Machine-learning estimates, not calculations

formula & method & remark & work of separation [J/m²] \\
\hline
RuAl(110) on Sr-ended SrMoO3(001) (cubic perovskite structure) & ML-estimated r²SCAN+rVV10 & this method has passed no lab check, and failed one on pairs that react & 1.21 \\
Rh(111)/NbC(001) interface & ML-estimated r²SCAN+rVV10 & this method has passed no lab check, and failed one on pairs that react & 3.64 \\
MgAu(111) grown on Ge(111) & ML-estimated r²SCAN+rVV10 & this method failed a lab check: work of separation & 1.73 \\
I4/mcm W2B(101) on Fd-3m Si(100) & ML-estimated r²SCAN+rVV10 & this method failed a lab check: work of separation & 3.94 \\
P63/m Ti3Se4(10-10) on F-43m DyNiSb(110) & ML-estimated r²SCAN+rVV10 & this method failed a lab check: work of separation & 1.35 \\
P63/mmc Dy(0001) on P63/mcm Hf5Si3(10-10) & ML-estimated r²SCAN+rVV10 & - & 3.03 \\
I4/mmm WSi2(001) on I4/mmm Ba4As2O(001) & ML-estimated r²SCAN+rVV10 & this method failed a lab check: work of separation & 1.19 \\
NbGa$_{3}$(101) grown on CaTi$_{2}$O$_{4}$(001) & ML-estimated r²SCAN+rVV10 & - & 1.48 \\
R-3m Bi(01-12) on Pm-3m TmIn3(110) & ML-estimated r²SCAN+rVV10 & - & 1.2 \\
FeCo(110) grown on Ba$_{3}$P$_{4}$(010) & ML-estimated r²SCAN+rVV10 & this method failed a lab check: work of separation & 1.54 \\
BaCu$_{2}$Se$_{2}$(001) grown on TaRuSb(110) & ML-estimated r²SCAN+rVV10 & - & 2.29 \\
Pt3Sn(111) on BaO(110) (rock salt structure) & ML-estimated r²SCAN+rVV10 & this method failed a lab check: a work of adhesion's change between two substrates & 1.2 \\
Fm-3m Al(111) on I41md NbP(001) & ML-estimated r²SCAN+rVV10 & - & 3.75 \\
CuAl$_{2}$(101) grown on TbMg(100) & ML-estimated r²SCAN+rVV10 & - & 2.67 \\
F-43m ZnSe(100) on P4/nmm SrTiN2(001) & ML-estimated r²SCAN+rVV10 & - & 1.24 \\
P63/mmc Zr3Al3C5(0001) on Im-3m Li(111) & ML-estimated r²SCAN+rVV10 & - & 1.51 \\
Mo$_{3}$Ge(100) grown on Li$_{2}$Te(110) & ML-estimated r²SCAN+rVV10 & this method failed a lab check: work of separation & 1.05 \\
I4/mmm NbPd3(001) on Fm-3m SrF2(110) & ML-estimated r²SCAN+rVV10 & this method failed a lab check: work of separation & 1.08 \\
Ce(001) on TiN(001) (rock salt structure) & ML-estimated r²SCAN+rVV10 & this method has passed no lab check, and failed one on pairs that react & 2.16 \\
R-3m RbHoSe2(0001) on Cmm2 V2MoO8(010) & ML-estimated r²SCAN+rVV10 & - & 0.56 \\
TiAl(110) grown on MoSi$_{2}$(101) & ML-estimated r²SCAN+rVV10 & - & 3.3 \\
PdTe(10$\bar{1}$0) grown on LaYO$_{3}$(100) & ML-estimated r²SCAN+rVV10 & this method failed a lab check: work of separation & 0.7 \\
Cu(111) grown on Cr(110) & ML-estimated r²SCAN+rVV10 & - & 3.78 \\
Gd$_{2}$BiO$_{2}$(101) grown on tetragonal PbTiO$_{3}$(100) & ML-estimated r²SCAN+rVV10 & this method failed a lab check: work of separation & 2.07 \\